1. β-gallia-type gallium oxide (100) with a Pt$_{3}$Sn (111) overlayer: ML-r²SCAN+rVV10 with HSE06 band edges Schottky barrier height for electrons 1.05 eV